{"formula": "Ba(110)/zinc blende-type BN(110) stack", "xc": "ML-r²SCAN+rVV10", "remark": "this method failed a lab check", "work of separation [J/m²]": 1.0}
{"formula": "Ag₂TeSeS₂", "sg": "Cmc2₁", "xc": "ML-DFT-r2SCAN", "mean electron effective mass [electron masses]": 1.1}
{"formula": "Na3Mg2US6", "sg": "C2/m", "xc": "ML-DFT-r2SCAN", "mean electron effective mass [electron masses]": 8}
{"formula": "CrTiVS₄", "sg": "Cm", "case": "F atom occupying a Ti lattice site (F_{Ti})", "xc": "ML-r²SCAN with HSE06 band edges", "remark": "further charges may be stable", "transition level above valence band (+1/0) [eV]": 0.4}
{"formula": "non-crystalline Fe₀.₇₄Co₀.₁₄Hf₀.₁₂", "xc": "ML-DFT-r2SCAN", "remark": "a learned potential made the glass; the modulus is about 15% above a fully relaxed glass's", "Young's modulus [GPa]": 142}
{"formula": "Al₄SbAs₃", "sg": "P4̄3m", "case": "O atom occupying an As lattice site (OAs)", "xc": "ML-r²SCAN+rVV10 with HSE06 band edges", "remark": "further charges may be stable", "transition level above valence band (0/-1) [eV]": 1.0}
{"formula": "YTa2CuGe10", "sg": "P6322", "case": "(11-22) surface", "xc": "ML-DFT-r2SCAN", "surface energy [J/m²]": 1.0}
{"formula": "CuInO2", "sg": "P63/mmc", "case": "Cu vacancy, in the growth that favours it most", "xc": "ML-r²SCAN with HSE06 band edges", "remark": "further charges may be stable", "formation energy with Fermi level in mid gap [eV]": 1.3}
{"formula": "Zr₂TiN", "sg": "P6₃/mmc", "case": "neutral vacant Ti site (VTi), Ti-rich limit", "xc": "ML-DFT-r2SCAN", "formation energy [eV]": 2.7}
{"formula": "Fm-3m Al(100) on Fdd2 Au2O3(010), fit 2", "xc": "ML-r²SCAN+rVV10 with HSE06 band edges", "remark": "this method failed a lab check", "electron barrier [eV]": 1.0}
{"formula": "ZnTe₂O₇", "sg": "I4/mcm", "xc": "ML-DFT-r2SCAN", "shear modulus [GPa]": 64}
{"formula": "Cl4Si", "sg": "Fdd2", "case": "substitutional rhodium on the chlorine site", "xc": "ML-DD-RSH-CAM", "remark": "further charges may be stable", "transition level above valence band (0/-1) [eV]": 5.7}